Estimates for ideal, clean interfaces

surrogate r²SCAN+rVV10 run on tetragonal BiOCl (001) on cubic SrF₂ (110) finished: work of separation = 0.36 J/m²
surrogate r²SCAN+rVV10 run on rutile IrO₂ (110) on cubic MgAu (110) finished: work of separation = 2.93 J/m²
surrogate r²SCAN+rVV10 run on interface between Cd (0001) and IrSi (011) (remark: this method has passed no lab check, and failed one on pairs that react) finished: work of separation = 1.71 J/m²
surrogate r²SCAN+rVV10 run on bcc Li (100) on cubic Ge (100) (remark: this method failed a lab check: work of separation) finished: work of separation = 2.09 J/m²
surrogate r²SCAN+rVV10 run on CaCu5-type YCo₅ (10-10) on tetragonal Hf₂Si (211) finished: work of separation = 4.58 J/m²
surrogate r²SCAN+rVV10 run on Pm-3m YZn(100) on P-3m1 SrMg2N2(10-11) (remark: this method failed a lab check: work of separation) finished: work of separation = 1.52 J/m²
surrogate r²SCAN+rVV10 run on Pm-3m TiTc(110) on Fm-3m Al(100) finished: work of separation = 4.09 J/m²
surrogate r²SCAN+rVV10 run on Rh(001) on B-ended ReB2(0001) (rhenium diboride structure) (remark: this method has passed no lab check, and failed one on pairs that react) finished: work of separation = 4.6 J/m²
surrogate r²SCAN+rVV10 run on fcc Pd (111) on cubic Cu₃VS₄ (100) (remark: this method failed a lab check: work of separation) finished: work of separation = 1.58 J/m²
surrogate r²SCAN+rVV10 run on La(001) on SiC(110) (zinc blende structure) (remark: this method failed its lab check) finished: work of separation = 2.79 J/m²
surrogate r²SCAN+rVV10 run on fcc Pd (110) on loellingite FeAs₂ (101) (remark: this method failed a lab check: work of separation) finished: work of separation = 3.12 J/m²
surrogate r²SCAN+rVV10 run on tetragonal LaOCl (001) on cubic CdS (110) finished: work of separation = 0.4 J/m²
surrogate r²SCAN+rVV10 run on antiperovskite Ti₃InN (111) on trigonal Nd₂O₂S (0001) (remark: this method failed a lab check: work of separation) finished: work of separation = 1.73 J/m²
surrogate r²SCAN+rVV10 run on fcc Cu (111) on orthorhombic Pd₃B (001) finished: work of separation = 3.23 J/m²
surrogate r²SCAN+rVV10 run on interface between Li (110) and GaN (10−10) (remark: this method failed its lab check) finished: work of separation = 1.83 J/m²
surrogate r²SCAN+rVV10 run on Pm-3m ZrRu(110) on Fd-3m LaRh2(110) finished: work of separation = 3.44 J/m²
surrogate r²SCAN+rVV10 run on tetragonal Nb₃B₂ (111) on rhombohedral InSe (0001) (remark: this method failed a lab check: work of separation) finished: work of separation = 1.91 J/m²
surrogate r²SCAN+rVV10 run on cubic NbRuSb (110) on cubic TlBr (110) finished: work of separation = 1.06 J/m²
surrogate r²SCAN+rVV10 run on α-Pt₂Si (101) on cubic ZrRu (111) finished: work of separation = 3.57 J/m²
surrogate r²SCAN+rVV10 run on cubic RbCl (100) on scheelite CaWO₄ (101) finished: work of separation = 0.54 J/m²
surrogate r²SCAN+rVV10 run on Pna21 MgGeN2(100) on Pnma Ca2GeO4(100) finished: work of separation = 1.86 J/m²
surrogate r²SCAN+rVV10 run on fcc Pt (110) on cubic Cu₃NbS₄ (110) (remark: this method failed a lab check: work of separation) finished: work of separation = 2.04 J/m²
surrogate r²SCAN+rVV10 run on cubic TiIr₃ (100) on orthorhombic ZrSi (010) finished: work of separation = 6.54 J/m²
surrogate r²SCAN+rVV10 run on Fm-3m Rh(100) on P3121 Te(10-10) (remark: this method failed a lab check: work of separation) finished: work of separation = 2.79 J/m²